# Learned estimates of DFT results for possibly hypothetical materials (not first-principles results)

TlCdPO4 in P21 by ML-r2SCAN -> energy of formation -1.92 eV/atom
Pd2AlSi in P63/mmc by ML-r2SCAN -> energy of formation -0.64 eV/atom
ZnAl2GeAs4 in I-42m by ML-HSE06 -> energy of formation -0.43 eV/atom
Sc2InS in R3m by ML-r2SCAN -> energy of formation -1.29 eV/atom
YAl4Zn5 in I4mm by ML-r2SCAN -> energy of formation -0.19 eV/atom
SnMo2O7 in P21/c by ML-r²SCAN+rVV10 -> energy of formation -2.02 eV/atom
SrV3NSe4 in Pmma by ML-r²SCANh -> energy of formation -1.34 eV/atom
Sr(IO3)2·H2O in Cc by ML-r²SCAN+rVV10 -> energy of formation -1.10 eV/atom
Cu9Pb2Ga8 in P-3m1 by ML-r2SCAN -> energy of formation -0.04 eV/atom
Sr2WO7 in P2 by ML-r²SCAN+rVV10 -> energy of formation -2.42 eV/atom
Ca8Sc12As5P10 in Fdd2 by ML-r2SCAN -> energy of formation -1.45 eV/atom
BaSrBeN2 in P-1 by ML-r²SCAN+rVV10 -> energy of formation -0.96 eV/atom
GdCdSbRuPt2 in P4mm by ML-r2SCAN -> energy of formation -0.64 eV/atom
La2Rh4VSi3 in P-4m2 by ML-r2SCAN -> energy of formation -0.97 eV/atom
CaAlBi6Sb5 in P312 by ML-r²SCAN+rVV10 -> energy of formation -0.14 eV/atom
CaZnSn3O8 in P-1 by ML-r2SCAN -> energy of formation -2.02 eV/atom
NdCo2Ge2 in I4/mmm by ML-r2SCAN -> energy of formation -0.54 eV/atom
SrPbO2 in C2/c by ML-r2SCAN -> energy of formation -2.08 eV/atom
Zr3Ti9PtC13 in Pm-3m by ML-r2SCAN -> energy of formation -0.82 eV/atom
ZrV2 in C2/c by ML-r2SCAN -> energy of formation 0.07 eV/atom
Ca3Zn3Si2Ir4C9 in P21 by ML-r2SCAN -> energy of formation -0.19 eV/atom
K2ZrS3 in C2/m by ML-r²SCAN+rVV10 -> energy of formation -1.78 eV/atom
Au2Mg3Ga in P63/mmc by ML-r²SCAN+rVV10 -> energy of formation -0.45 eV/atom
Ni5ZnSb in P4/mbm by ML-r2SCAN -> energy of formation -0.07 eV/atom
Al17As18H3 in Cm by ML-r2SCAN -> energy of formation -0.50 eV/atom
CuAu8Ga2 in C2/m by ML-r2SCAN -> energy of formation -0.05 eV/atom
ScCo4Pd6 in Cmc21 by ML-r2SCAN -> energy of formation -0.21 eV/atom
Ca9As2Se6 in P-31m by ML-r2SCAN -> energy of formation -2.00 eV/atom
ScCo2CP in Cmcm by ML-r2SCAN -> energy of formation -0.62 eV/atom
ordered NaSe0.5S0.5 in P-6m2 by ML-r²SCAN+rVV10 -> energy of formation -1.00 eV/atom
BaNi5Sb3 in Cmcm by ML-r2SCAN -> energy of formation -0.37 eV/atom
Na3Ta7O19 in P63/m by ML-r2SCAN -> energy of formation -2.99 eV/atom